Surrogate-model predictions

formula  method  remark  work of separation W_sep [J/m2]
P63/mcm Hf5Ge3(10-10) on Fm-3m Pd(111)  ML-predicted r²SCAN+rVV10  -  5.1
Pnma ZrGe(110)/Cmce CoGe2(201) interface  ML-predicted r²SCAN+rVV10  -  2.3
Fm-3m NdTe(100) on P42/mnm SnO2(100)  ML-predicted r²SCAN+rVV10  this method failed a lab check: work of separation  1.8
I4_1/amd MoB(001)/P4_2/mnm Ti2N(110) interface  ML-predicted r²SCAN+rVV10  -  4.5
Pm-3m TmIn3(110) on I41md NbAs(001)  ML-predicted r²SCAN+rVV10  -  2.9
P63/mmc Pt2B(0001) on I-42m NiSi3P4(102)  ML-predicted r²SCAN+rVV10  this method failed a lab check: work of separation  2.9
R-3 Y6WO12(10-11)/P3_121 AlPO4(0001) interface  ML-predicted r²SCAN+rVV10  -  2.5
Fm-3m Ag(111)/P-3m1 Li2CeP2(10-11) interface  ML-predicted r²SCAN+rVV10  this method failed a lab check: work of separation  1.2
Immm V3B4(001) on F-43m ZnS(110)  ML-predicted r²SCAN+rVV10  this method failed a lab check: work of separation  1.8
I4_1/amd Mo2N(100)/Pm-3m HfRu(110) interface  ML-predicted r²SCAN+rVV10  -  3.8
P-42_1c Pd4S(001)/Fm-3m Al(111) interface  ML-predicted r²SCAN+rVV10  -  4.2
LaGaO3(120)/Ba(110) interface  ML-predicted r²SCAN+rVV10  this method failed a lab check: a work of adhesion's change between two substrates  1.6
Cmcm TlI(001) on C2/m CuNbO3(110)  ML-predicted r²SCAN+rVV10  -  0.6
Im-3m Cr(100) on P3121 GeO2(10-10)  ML-predicted r²SCAN+rVV10  this method failed a lab check: work of separation  3.1
Fm-3m Ag(110) on R-3m Sr2NBr(10-14)  ML-predicted r²SCAN+rVV10  this method failed a lab check: work of separation  1.1
Cmcm ZrSi2(001)/Fm-3m CeO2(110) interface  ML-predicted r²SCAN+rVV10  this method failed a lab check: work of separation  1.7